Formula  Symmetry  Functional  Vibrational free energy at 1000 K [meV per atom]
CeSO<sub>6</sub>H<sub>2</sub>  Pnma  ML-DFT (r2SCAN)  -116